Estimates, from a fitted model

For each compound: ML-estimated a lattice parameter [Å]; ML-estimated Debye temperature Θ_D [K]
V2In3Br9 [No. 194]: 6.16, 130
Fe3.1La0.743Ni0.9Sb12 [No. 204]: 9.5, 290
SnH4Br6 [No. 167]: 9.1, 120
Na8Sb4Ge [Fd-3m]: 11.0, 210
Sr2YSeO6 [No. 225]: 7.8, 480
Cr1.37Fe0.63GeC [No. 194]: 3.28, 500
RhMnVAl [No. 225]: 6.17, 520
MnAs3H4Se6N [No. 146]: 9.2, 180
Re0.05Rh0.95 [No. 225]: 5.16, 460
V0.97Ta0.03Ru0.9Sb [F-43m]: 6.20, 290
NaZn4H18SBrO16 [P-3]: 9.7, 350
K2TaBr6 [No. 141]: 10.1, 120
Mg3Al8Si6Ni [No. 189]: 6.7, 470
FeVCrO4 [No. 227]: 8.5, 510
NaSr4(AlN2)3 [No. 229]: 7.4, 460
Na0.9Nb2B0.1Se [P63/mmc]: 5.77, 270
Zr10RuSb5 [No. 140]: 8.9, 270
Sr2Zn2AgP3 [No. 194]: 4.14, 320
SnC3O8 [No. 206]: 9.2, 290
ZnSiCl6 [R-3]: 7.4, 210
YbNb2Pb [No. 225]: 6.21, 180
Ba2NaClO6 [Fm-3m]: 8.3, 370
TaInCo2 [No. 225]: 6.16, 340
Hf0.96Sr0.04O2 [No. 137]: 4.16, 440
In4Hf3O12 [No. 148]: 9.2, 430
NbGeS2 [No. 225]: 3.47, 310
Rb2LiRhF6 [No. 225]: 7.4, 320
Lu4Si2S3O7 [I41/amd]: 9.9, 380
Mg2Sb2O7 [No. 227]: 9.9, 610
YTiRuO6 [No. 149]: 4.99, 490
Cs6I4Se [No. 128]: 9.3, 110
Sr2EuSbO6 [No. 225]: 8.0, 400